Learned estimates of DFT results for known or invented materials (not simulated directly).

With ML-r2SCAN+U, we obtain for CsMnP$_2$O$_7$ in P2$_1$/c (at 300 K) a lattice thermal conductivity κ$_{pure}$ of isotopically pure material of 1.67 W/(m·K).